Output of a DFT surrogate (not first-principles results)

When LaLi6Si2 (No. 176) is calculated with ML-DFT (r2SCAN), the estimated band gap is 0.00 eV. We ran ML-DFT (r2SCAN) on Gd2VTe2IrO9 (No. 82) and found that its estimated band gap is 0.95 eV. When Li2MnCl4 (No. 74) is calculated with ML-r²SCAN+U+rVV10, the estimated band gap is 4.29 eV. When SrScFrS3 (No. 62) is calculated with ML-r²SCAN+rVV10, the estimated band gap is 2.34 eV. We ran ML-DFT (r2SCAN) on In22GaTe15 (P-3m1) and found that its estimated band gap is 0.00 eV. We ran ML-DFT (r2SCAN) on Th3Sc6Bi3O14 (No. 12) and found that its estimated band gap is 0.00 eV. We ran ML-r²SCAN+rVV10 on Na8SnGe4Te12Pb (No. 136) and found that its estimated band gap is 0.99 eV. When RbTbO2 (No. 194) is calculated with ML-r²SCAN+rVV10 (remark: 4f levels left out), the estimated band gap is 4.10 eV.